These calculated values have been blurred a little, so none is exact

approximate HSE06 gives As occupying one Si site immediately neighbouring S substituting for C in 4H-SiC a transition level above valence band (+3/+2) of 1.45 eV.

approximate HSE06 gives a nearest-neighbor pair of a F_i interstitial and Y at a Zr site in monoclinic ZrO2 (remark: Y_Zr–F_i(0) can rearrange into a lower defect; the host may rearrange around Y_Zr–F_i(0); Y_Zr–F_i can rearrange into a lower defect) a ε(0/-2) referenced to the valence band edge of 1.5 eV.

approximate HSE06 predicts that Ca replacing a Hf atom paired with a Cu interstitial in monoclinic HfO2 (P21/c) has a transition level above valence band (-1/-3) of 5.18 eV.

approximate HSE06 predicts that magnesium replacing a silicon atom beside boron at a silicon site in α-quartz SiO2 (P3221) has a -1/-2 level relative to the VBM of 3.34 eV.

approximate HSE06 gives an O_i interstitial beside Zr on the In site in bixbyite In2O3 a ε(+2/+1) − E_V of 0.24 eV.

approximate HSE06 gives a single Ga atom replacing Al with one Ge atom in place of a host Al atom as its nearest neighbour in α-Al2O3 (remark: some electrons of Ga_Al–Ge_Al(-3) may be the host's own) a transition level above valence band (-1/-3) of 7.93 eV.

approximate HSE06 predicts that the Li_Ga substitutional defect as a nearest neighbour of one Al atom in place of a host Ga atom in wurtzite GaN has a thermodynamic charge transition level (0/-1) from the valence band of 0.7 eV.